| crystal | symmetry | method | states at the Fermi level [per eV per atom] |
|---|---|---|---|
| Yb2Ir6N | Fm-3m, cubic | ML-r²SCAN | 1.3 |